{"formula": "monoclinic AsCa3Rb6S23Ta5", "sg": "C2/c", "xc": "ML-r2SCAN meta-GGA", "predicted band gap [eV]": 2.2}
{"formula": "Mn2Cu2C", "sg": "P-3m1", "xc": "ML-r2SCAN meta-GGA", "predicted band gap [eV]": 0.0}
{"formula": "hexagonal C9Ca6Ge5Pd15", "sg": "P63/mmc", "case": "Ge vacancy (V(Ge)) diffusion, path: the easiest", "xc": "ML-r²SCAN on a learned potential's paths", "migration energy [eV]": 1.3}
{"formula": "cubic Ga6Mg4NiRu6 (2 1 1) surface", "sg": "Im-3m", "xc": "ML-RPBE", "hydrogen adsorption energy calculated with the RPBE functional [eV]": -0.7}
{"formula": "GaSb/Al0.125Ga0.875As0.125Sb0.875 heterostructure grown on InP(001)", "xc": "ML-HSE06 with spin–orbit coupling", "remark": "this method failed a lab check", "ΔEv (GaSb relative to Al0.125Ga0.875As0.125Sb0.875) [eV]": 0.2}
{"formula": "orthorhombic B3NiPd7Si", "sg": "Cmmm", "xc": "ML-r2SCAN meta-GGA", "predicted band gap [eV]": 0.0}
{"formula": "amorphous SiO2/HfO2 with an oxide layer of 75% Pr and 25% Lu", "xc": "ML-r2SCAN meta-GGA", "remark": "a learned potential made the glass; this method failed a lab check; the HfO2 is largely crystalline", "change in threshold voltage [V]": -0.52}
{"formula": "ReB2 on O-terminated diamond(111)", "xc": "ML-r²SCAN with HSE06 band edges", "remark": "this method failed a lab check", "Schottky barrier Φn [eV]": 3.0}
{"formula": "orthorhombic LaOSn", "sg": "Cmcm", "xc": "ML-TASK", "predicted band gap [eV]": 0.0}
{"formula": "Ti2Sn3O", "sg": "R-3m", "case": "(01-12) surface", "xc": "ML-r2SCAN meta-GGA", "vacuum work function [eV]": 4.0}
{"formula": "Ru(0001)/La2SiO5(−101)", "xc": "ML-r²SCAN+rVV10 with HSE06 band edges", "Schottky barrier Φn [eV]": 2.8}
{"formula": "cubic RbF(100) on a cubic AlP(110) substrate, lattice match 2", "xc": "ML-r²SCAN+rVV10 with HSE06 band edges", "ΔEv (RbF relative to AlP) [eV]": -3.3}
{"formula": "P63/mmc Ru(10-11) on C2/m Ca3V2O8(100)", "xc": "ML-r²SCAN+rVV10 with HSE06 band edges", "remark": "this method failed a lab check", "Schottky barrier Φn [eV]": 0.9}
{"formula": "β-Al0.25In0.5Ga1.25O3/β-AlIn0.5Ga0.5O3 heterostructure grown on β-Al0.5Ga1.5O3(−201)", "xc": "an ML model of a dielectric-dependent hybrid with spin–orbit coupling", "remark": "this method failed a lab check", "ΔEc (β-AlIn0.5Ga0.5O3 relative to β-Al0.25In0.5Ga1.25O3) [eV]": 0.3}
{"formula": "triclinic InPt6Rh8", "sg": "P-1", "xc": "ML-r2SCAN meta-GGA", "predicted band gap [eV]": 0.0}
{"formula": "bilayer Nb2AgF12", "xc": "ML-r²SCAN+rVV10", "remark": "this method failed a lab check", "separation work [J m⁻²]": 0.26}